# Properties predicted by machine learning for materials that may not exist

| Compound | Theory | Remark | Valence band step from the substrate to the film [eV] |
|---|---|---|---|
| GaP(110) [F-43m]/AlInN2(100) [Pmc21] [wurtzite (11-20)] heterojunction, coincidence cell 3 | ML-r2SCAN+rVV10 with HSE06 band edges | - | 0.93 |
| SiGe(110) [F-43m]/Sb2TeSe2(0001) [R3m] heterojunction | ML-r2SCAN+rVV10 with HSE06 band edges | - | 0.38 |
| B6P(10-11) [R-3m]/RbF(100) [Fm-3m] heterojunction | ML-r2SCAN+rVV10 with HSE06 band edges | - | 0.54 |
| HfSiO4(100) [I41/amd]/CdSe(10-10) [P63mc] heterojunction | ML-r2SCAN+rVV10 with HSE06 band edges | - | -3.16 |
| SrO(100) [Fm-3m]/RbTmS2(10-14) [R-3m] heterojunction | ML-r2SCAN+rVV10 with HSE06 band edges | 4f levels left out | -1.07 |
| Xe(110) [Fm-3m]/BiF3(010) [Pnma] heterojunction | ML-r2SCAN+rVV10 with HSE06 band edges | - | 1.37 |
| Na3OCl(110) [Pm-3m]/YFeO3(110) [Pnma] heterojunction, coincidence cell 2 | ML-r2SCAN+rVV10 with HSE06 band edges | - | 0.29 |
| Sr4P2O(001) [I4/mmm]/Ta3N5(001) [Cmcm] heterojunction | ML-r2SCAN+rVV10 with HSE06 band edges | - | 1.15 |
| NaCl(100) [Fm-3m]/Ba3W2O9(11-20) [R-3c] heterojunction | ML-r2SCAN+rVV10 with HSE06 band edges | - | -0.96 |
| SrIn2O4(100) [Pnma]/CuBSe2(101) [I-42d] heterojunction | ML-r2SCAN+rVV10 with HSE06 band edges | - | -2.37 |
| Pnma Bi2S3(100) on P63/mmc WSe2(0001) | ML-r2SCAN+rVV10 with HSE06 band edges | - | -0.94 |
| GdTaO4(001) [P2/c]/AlTaO4(001) [Pbcn] heterojunction | ML-r2SCAN+rVV10 with HSE06 band edges | 4f levels left out | -0.07 |